Estimates, from a fitted model

Columns: ML-estimated total thermal conductivity [W/(m K)]; ML-estimated bulk modulus [GPa]; ML-estimated Debye temperature [kelvin]
K0.04Li0.96BrO3 = 1.3 28.7 314
NaEuV2P3O14 = 2.9 89 481
Ge2Co3Te6 = 1.6 43.4 196
Na5YbFe2O7 = 3.5 73 407
P7SnAu3 = 3.1 94 302
Sm3Al5Se12 = 1.1 47.7 251
As2B3Sb5 = 16 71 289
TaPtSn = 9 166 242
Nb0.94Hf0.06As = 6.8 172 440
Li2CeWO6 = 2.6 108 419
Ru3C10Br0.08N1.92O12 = 4.6 18.6 262
SnF = 22 30.5 196
Li3In3Cu2Te6Se2 = 1.2 33.5 191
Cs4Li3Co2Cl11 = 0.8 18.6 181
K0.95Ag0.05InSe2 = 0.9 23.6 177
Nd2Zr2SiO9 = 1.9 158 482
As4Hf3Ni3 (space group I-43d) = 3.5 151 335
Sr(AsO2)2 = 2.0 35.4 285
ZrS6F2 = 2.8 17.8 230
KFe1.98Co0.02As2 = 2.8 40.5 229
KIrF5 = 1.5 24.3 218
Li2CeTeO6 = 3.2 101 459
HfCu2S4 = 1.4 69 253
CaMo0.25W0.75O4 = 2.9 84 348